Task: estimate the ML-r2SCAN result for La$_{4}$Zn$_{3}$Cu$_{2}$Rh$_{2}$ in P$\bar{1}$, triclinic.
Answer: plasma energy 2.73 eV

Q: What does ML-r2SCAN, from the Fermi surface give for CuCoRhSn in F$\bar{4}$3m, cubic?
A: The mean plasma energy ħω_p is 4.42 eV.